Estimates from a network trained on simulations for materials that may not exist (not first-principles results).

crystal	symmetry	method	compressional wave velocity [km/s]
In22H17N	C2, No. 5	ML-r2SCAN+rVV10	2.74